## amorphous Y54Si29B17 oxynitride with 50% N
ML-r2SCAN+rVV10 results
remark: a learned potential made the glass
formation energy: -2.4 eV/atom

## amorphous Se<sub>50</sub>Sb<sub>26</sub>Ge<sub>24</sub>
ML-r2SCAN+rVV10 results
remark: a learned potential made the glass
formation energy: -0.1 eV/atom

## amorphous Sc<sub>2</sub>O<sub>3</sub>–Al<sub>2</sub>O<sub>3</sub>–ZrO<sub>2</sub>–Bi<sub>2</sub>O<sub>3</sub> (57.8 mol% Sc<sub>2</sub>O<sub>3</sub>, 16.5 mol% Al<sub>2</sub>O<sub>3</sub>, 16.5 mol% ZrO<sub>2</sub>, 9.2 mol% Bi<sub>2</sub>O<sub>3</sub>)
ML-r2SCAN+rVV10 results
remark: a learned potential made the glass
formation energy: -3.4 eV/atom

## amorphous Ti54Al26Hf20 oxide
ML-r2SCAN+rVV10 results
remark: a learned potential made the glass
formation energy: -3.4 eV/atom

## amorphous Se<sub>44</sub>Te<sub>30</sub>Ge<sub>26</sub>
ML-r2SCAN+rVV10 results
remark: a learned potential made the glass
formation energy: -0.1 eV/atom

## amorphous Ge<sub>37</sub>Te<sub>35</sub>Sb<sub>15</sub>Sn<sub>13</sub>
ML-r2SCAN+rVV10 results
remark: a learned potential made the glass
formation energy: 0.0 eV/atom

## amorphous Se<sub>45</sub>Te<sub>41</sub>Ge<sub>14</sub>
ML-r2SCAN+rVV10 results
remark: a learned potential made the glass
formation energy: 0.0 eV/atom

## amorphous SiO<sub>2</sub>-HfO<sub>2</sub>-ZrO<sub>2</sub> (molar ratio 50:40:10)
ML-r2SCAN+rVV10 results
remark: a learned potential made the glass
formation energy: -3.3 eV/atom